Surrogate-model predictions

Task: estimate the ML-estimated DFT-HSE06 result for Hf incorporated on the Sc sublattice paired with an interstitial F atom (Hf_{Sc}–F_{i}) in cubic scandium(III) oxide in Ia-3.
Answer: association energy (energy cost of separating the pair) for Hf_{Sc}⁺ + F_{i}⁺ -> (Hf_{Sc}–F_{i})²⁺ -0.27 eV

Task: estimate the surrogate DFT-r2SCAN result for Sr migration by the vacancy mechanism in Al2O3 in R-3c (corundum, on Al's site, paired with a vacancy of Al, charge -4).
Answer: migration barrier 2.69 eV

Task: estimate the ML-estimated DFT-HSE06 result for Ag incorporated on the Zn sublattice paired with an interstitial O atom (Ag_{Zn}–O_{i}) in zinc blende ZnS (remark: shallow levels aren't counted).
Answer: (0/-) level's depth below the conduction band minimum 2.5 eV

Task: estimate the ML-DFT-HSE06 result for Ca on Si's site next to Se on O's site in α-quartz SiO2 in P3221.
Answer: association energy (energy cost of separating the pair) for Ca_{Si}⁺ + Se_{O}⁺ -> (Ca_{Si}–Se_{O})²⁺ 5.19 eV

Task: estimate the estimated DFT-HSE06 result for an interstitial Co atom paired with an interstitial Na atom (Co_{i}–Na_{i}) in c-elemental silicon (remark: shallow levels aren't counted).
Answer: (+/0) level relative to the valence band maximum 1.02 eV

Q: What does ML-DFT-HSE06 give for Cu on Hf's site next to Ge on Hf's site in HfSiO4 in I41/amd?
A: The association energy (energy cost of separating the pair) for Cu_{Hf}⁺ + Ge_{Hf}⁰ -> (Cu_{Hf}–Ge_{Hf})⁺ is 0.36 eV.

Task: estimate the ML-DFT-HSE06 result for F incorporated on the O sublattice paired with a vacancy on the O sublattice (FO–VO) in rock salt magnesia (remark: shallow levels aren't counted).
Answer: (3+/2+) level's depth below the conduction band minimum 4.32 eV

Q: What does estimated DFT-HSE06 give for Al on Zn's site next to Ti on Ga's site in InGaZnO4 in P2/m (an ordered alloy)?
A: The association energy (energy cost of separating the pair) for Al_{Zn}⁺ + Ti_{Ga}⁺ -> (Al_{Zn}–Ti_{Ga})²⁺ is -0.28 eV.

Task: estimate the surrogate DFT-HSE06 result for As on O's site next to La on In's site in bixbyite In2O3 in Ia-3 (remark: shallow levels aren't counted).
Answer: (3+/+) level relative to the valence band maximum 1.7 eV

Q: What does ML-DFT-HSE06 give for P on Zr's site next to a vacancy of Zr in HfZrO4 in Pc (an ordered alloy)?
A: The association energy (energy cost of separating the pair) for P_{Zr}⁺ + V_{Zr}²⁻ -> (P_{Zr}–V_{Zr})⁻ is 1.19 eV.

Q: What does estimated DFT-r2SCAN give for W interstitial migration in 4H-carborundum (q = +2)?
A: The migration barrier is 2.57 eV.

Q: What does surrogate DFT-HSE06 give for In on Zr's site next to Y on Zr's site in monoclinic ZrO2 in P21/c (remark: shallow levels aren't counted)?
A: The (0/2-) level relative to the valence band maximum is 1.17 eV.